Values estimated by a neural network for known or invented materials.

Formula  Symmetry  System  Theory  Remark  Result
SrZr0.5Sn0.5O3/Sr0.5Pb0.5TiO3 on SrTiO3(001)  -  -  an ML model of a dielectric-dependent hybrid+SOC  this method failed a lab check  conduction band step from SrZr0.5Sn0.5O3 to Sr0.5Pb0.5TiO3 -2.63 eV
cubic ordered Cd0.125Zn0.875Se  F-43m, no. 216  Fe_Zn center  ML-r2SCAN with HSE06 band edges  further charges may be stable  E(0/+1) - E_VBM 0.64 eV